Surrogate-model predictions

Within ML-predicted HSE06, the K_Hf–Na_Hf complex in monoclinic hafnium dioxide (P21/c) (remark: shallow levels aren't counted) is found to have a transition level ε(4−/6−) measured from the VBM of 2.89 eV.

Within ML-predicted HSE06, Ge on Al's site next to interstitial Cu in α-Al2O3 (R-3c) is found to have an association energy (EF at the VBM, positive means attraction) of -1.41 eV.

Li on Zr's site next to Y on Zr's site in monoclinic ZrO2 (P21/c) was studied in ML-predicted HSE06 (remark: shallow levels aren't counted), where its transition level ε(0/−) measured down from the CBM equals 4.08 eV.

Vacancy-mediated F diffusion on the Si sublattice in 3C-carborundum (singly positive) was studied in ML-r2SCAN, where its migration barrier equals 6.08 eV.

The Ca_In–N_P complex in cubic indium(III) phosphide (F-43m) was studied in estimated HSE06, where its association energy ((Ca_In–N_P)^- from Ca_In^- + N_P^0, positive means attraction) equals 0.54 eV.

Within estimated HSE06, Al on Si's site next to interstitial O in α-quartz SiO2 (P3221) is found to have an association energy ((Al_Si–O_i)^2+ from Al_Si^+ + O_i^+, positive means attraction) of 1.77 eV.

Within ML-estimated HSE06, the Ga_i–N_i complex in alpha-gallium(III) nitride (remark: shallow levels aren't counted) is found to have a transition level ε(2+/0) measured from the VBM of 2.44 eV.

Within estimated HSE06, Ge on Si's site next to Pt on Si's site in diamond cubic Si (Fd-3m) is found to have an association energy (EF at the VBM, positive means attraction) of 0.01 eV.